Estimates from a network trained on simulations.

At the ML-r2SCAN+rVV10 level, a strontium (111) coating on Si-ended 312 MAX-structured titanium silicon carbide (0001) (remark: this method failed a lab check) shows a work of separation of 2.2 J/m².
At the ML-HSE06 level, Si incorporated on the B sublattice in hexagonal BaCd(BO3)F (P-6) (remark: further charges may be stable) shows a transition level above valence band (0/-1) of 3.5 eV.
At the ML-r²SCAN level, orthorhombic ScTi3Al4 (Pmma) shows a predicted band gap of 0.0 eV.
According to ML-r²SCAN, the (100) surface of cubic Pr2CdTe4 (Fd-3m) (remark: 4f levels left out) has an ionization potential of 5.4 eV.
At the ML-r2SCAN+rVV10 level, LaLiOSe (P4/nmm) shows a formation energy of -2.7 eV per atom.
According to ML-r²SCAN, Zn and S on each other's sites in ZnAl2Se2S2 (C2/c) (charge: 0) has an energy to exchange two nearby atoms of 4.5 eV.
According to ML-r²SCAN, orthorhombic Sm2Cu5Al5 (Pmmm) has a plasma frequency of 4.5 eV.
According to ML-r2SCAN+rVV10, In(101) on TiSi2(010) (C54 structure) (remark: this method failed a lab check) has a work of separation of 1.6 J/m².